Machine-learning estimates, not calculations

## SiC (P63mc), vacancy-mediated Ru_Si (V_Si partner) [-2], 4H
ML-predicted r2SCAN results
migration enthalpy: 3.65 eV

## YOF (R-3m), mobile interstitial Fe [+3], rhombohedral
surrogate r2SCAN results
migration barrier: 1.58 eV

## diamond, substitutional Bi on the C sublattice diffusing with a C vacancy with charge +1
ML-predicted r2SCAN results
migration enthalpy: 11 eV

## ZnTe, mobile interstitial Al, q = 0, zinc-blende
ML-HSE06 results
energy barrier for diffusion (excluding formation): 1.02 eV